Estimates from a network trained on simulations (not simulated directly).

HfS2(0001) [P-3m1] deposited on LaAlO3(11-20) [R-3c]
functional: ML-r2SCAN+rVV10
remark: this method failed a lab check
work of separation: 0.4 J/m²

ZnGaSiN3 in P2_1, (10-1)-oriented surface
functional: ML-r²SCAN
ionization energy: 5.8 eV

Th2Si7Pd in P-4m2, (110)-oriented surface
functional: ML-r²SCAN
surface energy: 0.9 J/m2

β-Ga1.5Al0.5O3–β-Al0.75In0.5Ga0.75O3 heterointerface on a (010) β-Al0.25In0.25Ga1.5O3 substrate
functional: an ML model of a dielectric-dependent hybrid with spin–orbit coupling
remark: this method failed a lab check
electron barrier from the first layer into the second: -0.4 eV